NbSn₂ on top of ZnSe(001) by ML-r²SCAN → energy per unit interface area 0.72 J m⁻²
α-FeSi₂ on top of ZnTe(110) by ML-r²SCAN → energy per unit interface area 1.87 J m⁻²
TaCr₂ on top of β-Ga₂O₃(001) by ML-r²SCAN → energy per unit interface area -0.08 J m⁻²
MgRh on top of Si(001), with segregated As by ML-r²SCAN → energy per unit interface area -0.60 J m⁻²
HfGa₃ on top of AlGaN₂(0001) by ML-r²SCAN → energy per unit interface area 0.84 J m⁻²
MoB on top of InGaP₂(001) by ML-r²SCAN → energy per unit interface area 1.54 J m⁻²
La₃Sn₇ on top of Cd₂SeTe(001) by ML-r²SCAN → energy per unit interface area -0.65 J m⁻²
Lu on ZnTe(110) by ML-r²SCAN → energy per unit interface area -1.74 J m⁻²
Zr₅Pb₃ on top of Ga₂AsSb(110) by ML-r²SCAN → energy per unit interface area -0.34 J m⁻²
Hf2Ga3 on ZnO(0001) by ML-r²SCAN → energy per unit interface area -2.84 J m⁻²
LaSn3 on CdTe(001) by ML-r²SCAN → energy per unit interface area -0.36 J m⁻²
Zr₂Ga on top of CdSe(0001) by ML-r²SCAN → energy per unit interface area -0.62 J m⁻²
Sr on InAs(001) by ML-r²SCAN → energy per unit interface area -3.13 J m⁻²
Ta₃Sn on top of Si(111), with segregated W by ML-r²SCAN → energy per unit interface area 0.51 J m⁻²
Pt₂Sn₃ on top of InP(001) by ML-r²SCAN → energy per unit interface area 0.76 J m⁻²
MgLa on top of ZnO(0001) by ML-r²SCAN → energy per unit interface area -6.97 J m⁻²
TiC on InGaP2(110) by ML-r²SCAN → energy per unit interface area 0.53 J m⁻²
ErS on ZnTe(110) by ML-r²SCAN → energy per unit interface area 0.03 J m⁻²
YPt₃ on top of N-terminated diamond(111) by ML-r²SCAN → energy per unit interface area 4.49 J m⁻²
Ni₂Ga₃ on top of InGaAs₂(110) by ML-r²SCAN → energy per unit interface area 1.04 J m⁻²
Nb₃Te on top of 4H-SiC(0001) by ML-r²SCAN → energy per unit interface area 1.74 J m⁻²
IrO₂ on top of c-BN(110) by ML-r²SCAN → energy per unit interface area -0.75 J m⁻²
NbSi₂ on top of Ga₂AsSb(001) by ML-r²SCAN → energy per unit interface area 1.46 J m⁻²
Hf₃Ge₂ on top of diamond(001) by ML-r²SCAN → energy per unit interface area 3.58 J m⁻²
PtIn₂ on top of AlP(001) by ML-r²SCAN → energy per unit interface area 1.08 J m⁻²
Ca₅Si₃ on top of AlAs(110) by ML-r²SCAN → energy per unit interface area -0.38 J m⁻²
TaIr₃ on top of InGaP₂(110) by ML-r²SCAN → energy per unit interface area 1.00 J m⁻²
Sc₃In on top of AlP(110) by ML-r²SCAN → energy per unit interface area -0.75 J m⁻²
RhAs on top of InAs(110) by ML-r²SCAN → energy per unit interface area 0.72 J m⁻²
TaAl₃ on top of AlN(0001) by ML-r²SCAN → energy per unit interface area 1.91 J m⁻²
Hf₃Rh₅ on top of SiGe(001) by ML-r²SCAN → energy per unit interface area 0.44 J m⁻²
Pt₂Ga₃ on top of ZnTe(001) by ML-r²SCAN → energy per unit interface area 0.80 J m⁻²